Output of a DFT surrogate for known or invented materials (not first-principles results):

Within ML-DFT (r2SCAN), ScGaSiO<sub>5</sub> in Pnnm, #58 (temp. 300 K) is found to have an isotopically pure lattice thermal conductivity of 6.7 W/m·K.

Sc<sub>3</sub>O<sub>2</sub>N in P-3, #147 was studied in ML-DFT (r2SCAN), where its predicted electronic band gap equals 0.00 eV.

Within ML-r²SCAN+rVV10 with HSE06 band edges, the Bi(0001)–Sr-terminated SrHfO<sub>3</sub>(101) interface is found to have a Schottky barrier height for electrons of 3.53 eV.

Within ML-r²SCAN on a learned potential's paths, O<sub>i</sub> diffusion in Mg<sub>2</sub>Cu<sub>3</sub>O<sub>5</sub> in Cmmm, #65 (ion charge: -2, path: the easiest) is found to have a diffusion barrier of 1.22 eV.

Within ML-RPBE, YScAl<sub>3</sub>Si<sub>2</sub>(211) surface in Cm, #8 is found to have an E<sub>ads</sub> of CH<sub>3</sub> (RPBE) of 0.38 eV.

Within an ML model of a dielectric-dependent hybrid+SOC, K0.5Na0.5NbO3/KNb0.75Sb0.25O3 on SrTiO3(001) (remark: this method failed a lab check) is found to have an electron barrier from K<sub>0.5</sub>Na<sub>0.5</sub>NbO<sub>3</sub> into KNb<sub>0.75</sub>Sb<sub>0.25</sub>O<sub>3</sub> of -0.03 eV.

InIrS<sub>3</sub>(0001) surface in R-3, #148 (from the bulk band edges) was studied in ML-r²SCAN+rVV10, where its ionisation energy equals 5.27 eV.

Na<sub>3</sub>CaSbO<sub>5</sub>(011) surface in P-1, #2 was studied in ML-DFT (r2SCAN), where its ionisation energy equals 4.38 eV.

Within ML-r²SCAN+rVV10, Zn<sub>4</sub>Cd<sub>5</sub>Te<sub>7</sub>S<sub>2</sub> in R3m, #160 is found to have a predicted electronic band gap of 0.91 eV.

Within ML-r²SCAN+U and HSE06, Sr<sub>3</sub>MnSnO<sub>7</sub> in P4<sub>2</sub>/m, #84 is found to have a static k value of 18.9.

Tl<sub>2</sub>Zr<sub>7</sub>CI<sub>18</sub> in R-3, #148 was studied in ML-r²SCAN+rVV10, where its valence-band hole effective mass equals 4.3 m_e.

Within ML-RPBE, AgIr<sub>5</sub>Ge<sub>2</sub>(112) surface in Immm, #71 is found to have an E<sub>ad</sub> of H using RPBE of -0.53 eV.